Estimated by a model fitted to DFT

the CuAu(101)/Ta-terminated TaN(0001) (ε-TaN structure) interface was studied in estimated r²SCAN+rVV10 (remark: this method has passed no lab check, and failed one on pairs that react), where its work of separation equals 4.5 J/m².
rhombohedral RbNdSe2(10-14) covered by tetragonal Zr2Ni(110) was studied in estimated r²SCAN+rVV10 (remark: this method failed a lab check: work of separation), where its work of separation equals 1.5 J/m².
Within estimated r²SCAN+rVV10, rhombohedral Ca2AsI(0001) covered by monoclinic SrGeO3(10-1) is found to have a work of separation of 0.5 J/m².
Ir(001) on NbC(001) (rock salt structure) was studied in estimated r²SCAN+rVV10 (remark: this method has passed no lab check, and failed one on pairs that react), where its work of separation equals 3.9 J/m².
Within estimated r²SCAN+rVV10, trigonal BaMg2P2(10-11) covered by trigonal Ag2BaS2(10-11) is found to have a work of separation of 1.2 J/m².
P4/nmm PbClF(001) on Ima2 Sr2In2O5(100) was studied in estimated r²SCAN+rVV10, where its work of separation equals 0.9 J/m².
rhombohedral IrF3(01-12) covered by tetragonal Nb5Si3(101) was studied in estimated r²SCAN+rVV10 (remark: this method failed a lab check: work of separation), where its work of separation equals 3.4 J/m².
Within estimated r²SCAN+rVV10, cubic LaSe(100) covered by orthorhombic Cu3Sn(001) is found to have a work of separation of 1.5 J/m².
Within estimated r²SCAN+rVV10, orthorhombic FeP2(101) covered by hexagonal MoN(10-10) (remark: this method failed a lab check: work of separation) is found to have a work of separation of 3.2 J/m².
orthorhombic GeF2(100) covered by hexagonal NiSb(10-10) was studied in estimated r²SCAN+rVV10 (remark: this method failed a lab check: work of separation), where its work of separation equals 0.5 J/m².
Within estimated r²SCAN+rVV10, tetragonal Ti2N(210) covered by hexagonal TiB2(10-11) is found to have a work of separation of 4.1 J/m².
Within estimated r²SCAN+rVV10, antifluorite Mg2Si(110) covered by cubic Laves phase PrPt2(110) (remark: this method failed a lab check: work of separation) is found to have a work of separation of 2.5 J/m².
cubic CuI(111)A covered by hexagonal Y5Ge3(0001) was studied in estimated r²SCAN+rVV10 (remark: this method failed a lab check: work of separation), where its work of separation equals 1.8 J/m².
Within estimated r²SCAN+rVV10, monoclinic As2S3(010) covered by trigonal TiTe2(0001) (remark: this method failed a lab check: work of separation) is found to have a work of separation of 0.2 J/m².
Within estimated r²SCAN+rVV10, Na(110) on SrMoO4(112) (scheelite structure) (remark: this method failed a lab check: a work of adhesion's change between two substrates) is found to have a work of separation of 0.7 J/m².
hexagonal WSe2(0001) covered by A-type Nd2O3(01-11) was studied in estimated r²SCAN+rVV10, where its work of separation equals 0.4 J/m².
P6222 TaGe2(10-11) on I4/mmm Sr4P2O(101) was studied in estimated r²SCAN+rVV10 (remark: this method failed a lab check: work of separation), where its work of separation equals 1.7 J/m².
cubic CdTe(111)B covered by paraelectric BaAl2O4(0001) was studied in estimated r²SCAN+rVV10, where its work of separation equals 0.8 J/m².
rhombohedral CuGaO2(01-12) covered by hexagonal TiB2(10-12) was studied in estimated r²SCAN+rVV10 (remark: this method failed a lab check: work of separation), where its work of separation equals 3 J/m².
tetragonal Nb5Se4(110) covered by tetragonal TiAl(101) was studied in estimated r²SCAN+rVV10, where its work of separation equals 1.9 J/m².
Within estimated r²SCAN+rVV10, B2 YAg(111) covered by fcc Pd(100) is found to have a work of separation of 3.9 J/m².
P63/m Nb3Se4(10-10) on Fm-3m HoN(100) was studied in estimated r²SCAN+rVV10 (remark: this method failed a lab check: work of separation), where its work of separation equals 1.5 J/m².
Within estimated r²SCAN+rVV10, the NiAl(110)/GaPO4(01−12) (berlinite structure) interface (remark: this method failed a lab check: a work of adhesion's change between two substrates) is found to have a work of separation of 1 J/m².
Within estimated r²SCAN+rVV10, scheelite-type CaZnF4(001) covered by hexagonal LaGa2(0001) (remark: this method failed a lab check: work of separation) is found to have a work of separation of 2.2 J/m².
the K(110)/MoN(10−10) (δ-MoN structure) interface was studied in estimated r²SCAN+rVV10 (remark: this method has passed no lab check, and failed one on pairs that react), where its work of separation equals 1 J/m².
Within estimated r²SCAN+rVV10, hexagonal YB2(10-10) covered by delafossite PtCoO2(11-20) is found to have a work of separation of 3.5 J/m².
Within estimated r²SCAN+rVV10, tetragonal BaTe2(100) covered by hexagonal LaCu2(0001) (remark: this method failed a lab check: work of separation) is found to have a work of separation of 2 J/m².
half-Heusler VFeSb(100) covered by tetragonal WSi2(001) was studied in estimated r²SCAN+rVV10 (remark: this method failed a lab check: work of separation), where its work of separation equals 3.2 J/m².
Within estimated r²SCAN+rVV10, cubic AlAs(111)B covered by fcc Au(110) (remark: this method failed a lab check: work of separation) is found to have a work of separation of 2.1 J/m².
Within estimated r²SCAN+rVV10, orthorhombic Ca3VN3(100) covered by cubic Nb3Pt(100) (remark: this method failed a lab check: work of separation) is found to have a work of separation of 1.8 J/m².
Within estimated r²SCAN+rVV10, rhombohedral RbSmSe2(10-11) covered by tetragonal CuGaSe2(110) is found to have a work of separation of 0.4 J/m².
Within estimated r²SCAN+rVV10, rhombohedral BaGeF6(01-12) covered by cubic Mo3Ga(100) (remark: this method failed a lab check: work of separation) is found to have a work of separation of 1 J/m².